Output of a DFT surrogate for materials that may not exist

[ML-r2SCAN+rVV10 with HSE06 band edges] MgF₂(110) [P4₂/mnm]/BiVO₄(110) [C2/c] heterointerface, coincidence cell 3: valence offset (film less substrate) = -3.54 eV
[ML-r2SCAN+rVV10 with HSE06 band edges] F-43m ZnS(111)A on C2/c LaNbO4(22-1): valence offset (film less substrate) = 2.08 eV
[ML-r2SCAN+rVV10 with HSE06 band edges] AlGaN₂(100) [Pmc2₁] [wurtzite (11-20)]/Bi₂GeO₅(100) [Cmc2₁] heterointerface: valence offset (film less substrate) = 0.61 eV
[ML-r2SCAN+rVV10 with HSE06 band edges] PbZrO₃(100) [Pbam]/ZnSnAs₂(110) [I4̄2d] heterointerface: valence offset (film less substrate) = -1.04 eV
[ML-r2SCAN+rVV10 with HSE06 band edges] MgS(100) [Fm3̄m]/Ba₂NF(0001) [R3̄m] heterointerface: valence offset (film less substrate) = -2.08 eV
[ML-r2SCAN+rVV10 with HSE06 band edges] Ba₂HfS₄(001) [I4/mmm]/ZnTiO₃(101̄4) [R3̄] heterointerface: valence offset (film less substrate) = 1.97 eV
[ML-r2SCAN+rVV10 with HSE06 band edges] HfGeO₄(001) [I4₁/a]/BiNbO₄(010) [Pnna] heterointerface: valence offset (film less substrate) = -2.32 eV
[ML-r2SCAN+rVV10 with HSE06 band edges] Sr₃As₄(110) [Fdd2]/Te(101̄0) [P3₁21] heterointerface: valence offset (film less substrate) = -0.45 eV